Approximate values: calculated results with some random noise added.

For tetragonal BaTiO<sub>3</sub>(110) grown on B1 CdO(100), approximate r2SCAN+rVV10 with HSE06 band edges gives the CBO (BaTiO<sub>3</sub> relative to CdO) as 1.56 eV.
The approximate DFT-HSE06 data give the E(2-/4-) - E<sub>VBM</sub> for the silicon–tantalum complex (Si<sub>Hf</sub>–Ta<sub>Hf</sub>) in monoclinic ordered Hf<sub>0.5</sub>Zr<sub>0.5</sub>O<sub>2</sub> (Pc, modeled as an ordered alloy) (remark: some electrons of Si_Hf–Ta_Hf(-2) may be the host's own; some electrons of Si_Hf–Ta_Hf(-4) may be the host's own; Si_Hf–Ta_Hf(-4) may not be converged) as about 5.09 eV.
If approximate DFT-r2SCAN is used for P in place of As at the interface of In0.25Ga0.75As on GaAs(001) (1.56×10¹⁴ per cm²), the resulting ΔE<sub>seg</sub> (GaAs bulk → interface) is about -0.01 eV.
Method: approximate DFT-HSE06; property: CBO (In<sub>0.5</sub>Ga<sub>0.5</sub>P relative to GaAs); structure: the In<sub>0.5</sub>Ga<sub>0.5</sub>P/GaAs(001) heterojunction; value: 0.27 eV.
Within the approximate DFT-HSE06 approximation, the binding energy E<sub>b</sub> (energy released on pairing) for Fermi level at the conduction band minimum for the gallium–zirconium complex (Ga<sub>Al</sub>–Zr<sub>Al</sub>) in corundum (Al<sub>2</sub>O<sub>3</sub>) (remark: some electrons of Ga_Al–Zr_Al(-2) may be the host's own; some electrons of Ga_Al(-2) may be the host's own) takes the value 0.7 eV.
Here the barrier height Φ<sub>Bp</sub> for Sn on 6H-SiC(0001) (remark: this method failed its lab check) is given by approximate r2SCAN with HSE06 band edges as about 2.0 eV.
Using approximate r2SCAN with HSE06 band edges, we find that the barrier height Φ<sub>Bp</sub> for N-terminated diamond(110) with a Ca overlayer (remark: this method failed its lab check) is about 2.8 eV.
If approximate DFT-HSE06 is used for the carbon–calcium complex (C<sub>O</sub>–Ca<sub>Al</sub>) in corundum (Al<sub>2</sub>O<sub>3</sub>) (remark: C_O–Ca_Al(+5) may not be converged; the host may rearrange around C_O–Ca_Al(+3)), the resulting E<sub>CBM</sub> - E(5+/3+) is about 5.6 eV.
Based on approximate DFT-HSE06, the binding energy E<sub>b</sub> (energy released on pairing) for Fermi level at the conduction band minimum for the chlorine–fluorine complex (Cl<sub>O</sub>–F<sub>O</sub>) in wurtzite ZnO (P6<sub>3</sub>mc) is estimated at -0.50 eV.
The approximate DFT-r2SCAN energy of segregation from the germanium interior to the interface for Cl as an interstitial at the interface of GaAs on Ge(001) (1.55×10¹⁴ per cm²) (remark: another sort of site lies lower) is -0.22 eV.
